Estimates, from a fitted model

Columns: ML-estimated volume per atom [Å³]; ML-estimated total thermal conductivity [W/m·K]; ML-estimated linear thermal expansion coefficient [10⁻⁶/K]
Ce0.8Sm0.2, 34 7.7 7.8
Ga2 K2 N3, 15.7 5.5 15.1
Br16 Sn7 (Pnnm), 32 0.62 30.2
Cr2 F10 I2 O1 Sr2, 16.0 0.94 18.9
OsW3, 15.4 23.2 5.6
Ag1 H8 N5 O2 Si3, 10.3 2.16 15.1
Al4 Gd5 Rh2, 22 8.2 12.1
cesium lithium lanthanum chloride, 31 0.67 34.4
Ag13 B3 S15 Si2, 19.4 0.356 14.9
Cu1 K2 Ni1 O3, 15.9 2.76 19.9
Y3SnC, 23 16.8 9.0
Li1.96Na0.04O, 8.3 11.0 23.4
Cl1 Pr1 S1, 24 1.56 15.8
As1 Ge1 Ta1, 16.7 9.5 9.1
Ag1 H2 O13 Rb3 V4, 15.3 0.96 19.6
Ag1 Cd3 Ge4 O12, 13.0 3.30 5.2
Na0.5Ca0.5RhO2, 11.3 6.5 11.9
Ca7 Se5 Sn11, 27 13.9 17.5
YCoB5S10, 17.8 2.33 10.0
RbCaCClO3, 17.6 1.69 19.9
Ag1 In1 S4 Zn2 (I-42m), 22 2.34 6.7
Ba2Y0.95Ho0.05InSe5, 30 0.75 12.4
Au1 Sn2 V2, 18.5 2.70 12.4
Ga2 Mn1 O1 S3, 19.8 2.77 7.4